Estimates, from a fitted model

# ML-estimated index n; ML-estimated Debye temperature [kelvins]; ML-estimated enthalpy of formation [eV per atom]
Ca0.405Sr0.2688Zn0.0672Ba0.259F2 1.46, 357, -4.1
ordered K0.6Rb0.2Li0.2Cl 1.51, 223, -2.2
SeF6 1.33, 152, -1.6
Cs2Mg2S3O12 1.55, 341, -2.2
Cs2Co0.94Zn0.06Cl4 (cesium cobalt zinc chloride) 1.60, 154, -1.8
Mn2As6O11 1.91, 285, -1.5
NaFeKSi4S10 2.07, 272, -1.0
Pb0.5Ba0.5Zr0.475Ti0.525O3 2.40, 355, -3.1